Estimates, from a fitted model

# ML-estimated bandgap [electron volts]
Li$_{3}$Cu$_{2}$P$_{0.06}$Sb$_{0.94}$O$_{6}$ | 2.2
Ga$_{1.1}$Ag$_{1.96}$Se$_{1.04}$ | 0.9
Ca$_{2}$Tl$_{2}$O$_{5}$ | 2.5
CsAg$_{0.72}$Tl$_{0.18}$Cl$_{3}$ | 1.7
Cu$_{2}$Ag$_{0.04}$H$_{3}$Cl$_{0.96}$O$_{3}$ | 2.6
SnS1.6Se0.4 | 1.9
EuHo$_{1.4}$Lu$_{0.6}$O$_{4}$ | 2.6
Bi2ClTeN3 | 1.5
BiSBr$_{0.14}$Cl$_{0.86}$ | 1.9
Sr$_{11}$IN$_{7}$ | 1.4
NaNb1.9Ga0.1PS10 | 1.8
Cs$_{2}$Ba$_{0.06}$Hg$_{2.94}$I$_{8}$ [Cm, No. 8] | 2.5
Cu$_{2.09}$Zn$_{0.9964}$Cd$_{0.0636}$Ge$_{0.95}$Se$_{4}$ | 1.4
Dy$_{4}$InS$_{9}$Sb | 2.0
Ba0.75Mg0.25Tm2Se4 | 2.1
La$_{2}$Co$_{2}$Se$_{0.5}$S$_{1.5}$O$_{3}$ | 1.4